crystal	space group	case	functional	remark	charge-state transition level (0/−1) under the CBM [eV]
GaZn<sub>2</sub>AgTe<sub>4</sub>	#121	Ag-on-Zn antisite defect	ML-HSE06 hybrid DFT	further charges may be stable	1.62
CaGaO<sub>4</sub>B	#37	Ca-site Li	ML-r2SCAN with HSE06 band edges	further charges may be stable	4.27
WO<sub>8</sub>P<sub>2</sub>	#12	W-site Cu	ML-r2SCAN+rVV10 with HSE06 band edges	further charges may be stable	1.95
LuLiTe<sub>2</sub>	#166	Te-on-Li antisite defect	ML-r2SCAN+rVV10 with HSE06 band edges	further charges may be stable	0.70
Fr2Te3	Cmc21	Fr vacancy	ML-r2SCAN+rVV10 with HSE06 band edges	further charges may be stable	0.78
BaSe<sub>2</sub>	#15	Se-site P	ML-DD-RSH-CAM	further charges may be stable	0.52
LiBiS2	Cc	S on Bi's site	ML-r2SCAN with HSE06 band edges	further charges may be stable	1.03
CaSiNb<sub>2</sub>O<sub>8</sub>	#119	Si-site Al	ML-HSE06 hybrid DFT	further charges may be stable	3.39